# A fitted model's guesses (not first-principles results)

| Crystal | Space group | Case | Theory | Remark | Result |
|---|---|---|---|---|---|
| TiN (001) on top of HfSi (210) | - | - | ML-r²SCAN+rVV10 | this method failed a lab check | interfacial work of separation 1.7 J m-2 |
| YPuB₄ | P6/mmm | (10-12) face | ML-r²SCAN | - | H adsorption energy (r2SCAN) -1.3 eV |